These calculated values have been blurred a little, so none is exact

crystal; space group; case; method; remark; result
HfSiO4; I41/amd; nearest-neighbor pair of F in place of one O atom and Al replacing a Si atom; approximate HSE06; -; defect-pair binding energy for Al_Si(0) + F_O(+1) → Al_Si–F_O(+1) 0.67 eV
silicon; -; Ga on Si's site next to a vacancy of Si; approximate HSE06; -; transition level below conduction band (+1/0) 0.8 eV
polar orthorhombic HfO2; -; carbon on the oxygen site; approximate HSE06; -; ε(-1/-2) above the valence band maximum 3.24 eV
bixbyite In2O3; -; Ca on In's site; approximate HSE06; the host may rearrange around Ca_In(+1); ε(+1/0) measured down from the conduction band edge 2.43 eV
InGaAs2; -; Cl interstitial with charge -1, ordered zinc-blende; approximate r2SCAN; The lowest form's or the saddle's largest moves, in the smaller cell and then in HSE06, add up to over 0.8 Å, so HSE06's value is less sure; migration barrier (within the (0 0 1) plane) 0.89 eV
alpha-quartz SiO2; P3221; Al_Si-Ge_Si pair; approximate HSE06; -; fixed-charge binding energy (q = 0) 0.08 eV
HfZrO4; Pc; single Y atom replacing Zr adjacent to the F-on-O substitution, an ordered alloy; approximate HSE06; -; binding energy (positive if they attract) (F_O(+1) + Y_Zr(-1) → F_O–Y_Zr(0)) 0.98 eV
α-Al2O3; -; interstitial H atom immediately neighbouring an extra H atom between lattice sites; approximate HSE06; -; transition level above valence band (0/-2) 6.92 eV
beta-Si3N4; -; vacancy on the Si sublattice adjacent to Ge substituting for Si; approximate HSE06; Ge_Si–v_Si can rearrange into a lower defect; 0/-1 charge-state transition energy above the VBM 1.36 eV
wurtzite AlN; -; Ca at an Al site paired with a Si atom occupying an Al site; approximate HSE06; at or just beyond a band edge in HSE06; 0/-2 level below the conduction band minimum -0.39 eV
C; Fd-3m; B_int^-1, diamond-cubic, unpaired electrons: 2; approximate HSE06; -; activation energy for migration (in all three dimensions) 3.87 eV
quartz-type GeO2; -; N on the O site beside a F_O substitution; approximate HSE06; "the host may rearrange around F_O–N_O(+3); F_O–N_O(+3) may not be converged; F_O–N_O(+1) has rearranged away from the named sites"; transition level above valence band (+3/+1) 0.79 eV